Estimates for ideal, clean interfaces

When a film of Bi (01-12) [R-3m] on NiF2 (100) [P4_2/mnm] is calculated with ML-estimated r2SCAN+rVV10 (remark: this method failed a lab check: work of separation), the W_sep is 0.4 J/m^2.
We ran ML-estimated r2SCAN+rVV10 on a film of AuSn (10-10) [P6_3/mmc] on Mg (0001) [P6_3/mmc] and found that its W_sep is 1.4 J/m^2.
When a film of Cu2SnTe3 (010) [Imm2] on CaTi2O4 (021) [Cmcm] is calculated with ML-estimated r2SCAN+rVV10, the W_sep is 1.5 J/m^2.
We ran ML-estimated r2SCAN+rVV10 on a film of Rh (111) [Fm-3m] on TaAs (001) [I4_1md] and found that its W_sep is 5.9 J/m^2.
When a film of Ti2AlC (0001) [P6_3/mmc] on BeO2H2 (101) [P2_12_12_1] is calculated with ML-estimated r2SCAN+rVV10 (remark: this method failed a lab check: work of separation), the W_sep is 1.7 J/m^2.
We ran ML-estimated r2SCAN+rVV10 on a film of NbAs (103) [I4_1md] on TlInS2 (0001) [P6_3/mmc] (remark: this method failed a lab check: work of separation) and found that its W_sep is 0.5 J/m^2.
When a film of Cu (110) [Fm-3m] on Sr2Si (100) [Pnma] is calculated with ML-estimated r2SCAN+rVV10 (remark: this method failed a lab check: work of separation), the W_sep is 1.8 J/m^2.
We ran ML-estimated r2SCAN+rVV10 on a film of NbTe4 (100) [P4/mcc] on NiSi (001) [Pnma] and found that its W_sep is 1 J/m^2.
We ran ML-estimated r2SCAN+rVV10 on Cmcm SrSn(010) on Fm-3m LaMg3(110) and found that its W_sep is 0.9 J/m^2.
We ran ML-estimated r2SCAN+rVV10 on a film of ZrPtGe (101) [Pnma] on Pd4Se (100) [P-42_1c] and found that its W_sep is 3.8 J/m^2.
We ran ML-estimated r2SCAN+rVV10 on a film of Ru2B3 (10-11) [P6_3/mmc] on Tl (10-10) [P6_3/mmc] and found that its W_sep is 1.8 J/m^2.
When a film of Ni2In3 (10-10) [P-3m1] on NaBr (100) [Fm-3m] is calculated with ML-estimated r2SCAN+rVV10 (remark: this method failed a lab check: work of separation), the W_sep is 0.4 J/m^2.